- Hf6Cu4Pd3W2S20 [P-1]: ML-DD-r²SCANH with spin-orbit coupling estimated band gap 0.96 eV